All results below come from a machine-learned surrogate that estimates what the named method would give; none is a calculation or measurement. Some random noise has been added.

ML-estimated HSE06 puts the complex binding energy (sum of the two neutral formation energies minus that of the neutral pair) for Pd occupying one Ge site next to Ru on the Si sublattice in SiGe at about 0.3 eV.
Within ML-estimated HSE06, the pair binding energy (energy of the isolated neutral defects minus that of the neutral pair) for Ba substituting for Ge and one vanadium atom in place of a host Ge atom on neighbouring sites in SiGe, ordered as zinc blende (the real alloy is random) comes to about 2.2 eV.
Result for an extra Ru atom between lattice sites and one Y atom in place of a host Si atom in adjacent positions in the SiGe, ordered as zinc blende (the real alloy is random) lattice, ML-estimated HSE06 level, pair stabilization energy (energy saved by combining two neutral defects into a neutral complex): 1.9 eV.
Within the ML-estimated r2SCAN approximation, the work of separation after relaxation for Au(001) deposited over 6.3e14 atoms/cm² of Al on TiSi(110) (FeB structure) (remark: not checked against measurements) takes the value 1.6 J/m2.
Evaluating the pair dissociation energy (energy needed to split the neutral pair into isolated neutral defects) for one Si atom in place of a host Ga atom as a nearest neighbour of interstitial Zn in zinc-blende GaSb with ML-estimated HSE06 gives 0.3 eV.
The ML-estimated r2SCAN result for the interfacial dopant segregation energy of the C_i defect at the Si(110) face beneath a layer of TaRh3 (remark: an idealized interface) is -2.4 eV.
In this work, the attachment energy (one extra neutral interstitial joining a neutral cluster, positive if bound) for Nb at an interstitial site attached to the vacancy-centred Te4V cluster in silicon at the ML-estimated HSE06 level is 0.47 eV.
